Machine-learning estimates (not calculations):

## amorphous Al74Zr16C5Ti5 oxide
ML-r2SCAN+rVV10 results
remark: a learned potential made the glass
density: 3.66 g/cm³

## C28H26N4O6 in P-1, (001) surface, from the bulk band edges
ML-r2SCAN results
ionization potential: 5.33 eV